Estimates from a network trained on simulations:

According to ML-r²SCAN+rVV10, Cs2Ag4In3As (P-4m2, #115) has a reflectance (dip in reflectance) of 42.9 %.